Machine-learning estimates, not calculations

Calculations on silicon-vacancy-assisted migration of silicon-site bismuth in 3C-silicon carbide (F-43m) (+2 charge state) with estimated r2SCAN meta-GGA yield a migration barrier of 6.88 eV.

Calculations on interstitial chromium diffusion in corundum aluminium oxide (R-3c) (+1 charge state) with ML-estimated HSE06 hybrid DFT yield a migration barrier of 3.19 eV.

With surrogate HSE06 hybrid DFT, we obtain for interstitial iodine diffusion in germanium (+1 charge state) a migration barrier of 1.74 eV.

With ML-estimated HSE06 hybrid DFT, we obtain for interstitial phosphorus diffusion in bixbyite yttrium(III) oxide (Ia-3) (-1 charge state) a migration barrier of 1.47 eV.

Calculations on interstitial gold diffusion in wurtzite beryllia (P6₃mc) (-1 charge state) with ML-estimated r2SCAN meta-GGA yield a migration barrier of 1.13 eV.

With estimated r2SCAN meta-GGA, we obtain for interstitial chromium diffusion in monoclinic zirconium oxide (P2₁/c) (neutral) a migration barrier of 2.41 eV.

With estimated r2SCAN meta-GGA, we obtain for oxygen-vacancy-assisted migration of oxygen-site tellurium in tetragonal stannous oxide (P4/nmm) (+2 charge state) a migration barrier of 1.87 eV.

Calculations on gallium-vacancy-assisted migration of gallium-site zirconium in gallium antimonide (-2 charge state) with ML-estimated r2SCAN meta-GGA yield a migration barrier of 1.9 eV.

With ML-estimated r2SCAN meta-GGA, we obtain for Lu migration by the vacancy mechanism in Ru (P63/mmc) (hcp, on Ru's site, paired with a vacancy of Ru) a migration barrier of 2.61 eV.

Calculations on interstitial argon diffusion in ordered crystalline IGZO (P2/m) (neutral) with ML-predicted HSE06 hybrid DFT yield a migration barrier of 0.89 eV.

With surrogate HSE06 hybrid DFT, we obtain for interstitial platinum diffusion in rhombohedral yttrium oxyfluoride (R-3m) (neutral) a migration barrier of 1.41 eV.

Calculations on interstitial silver diffusion in diamond-cubic carbon (Fd-3m) (neutral) with ML-HSE06 hybrid DFT yield a migration barrier of 2.04 eV.

With ML-HSE06 hybrid DFT, we obtain for Co migration by the interstitial mechanism in TiO2 (P42/mnm) (rutile, charge 0) a migration barrier of 0.46 eV.

Calculations on hafnium-vacancy-assisted migration of hafnium-site copper in monoclinic hafnium dioxide (P2₁/c) (-6 charge state) with estimated r2SCAN meta-GGA yield a migration barrier of 2.43 eV.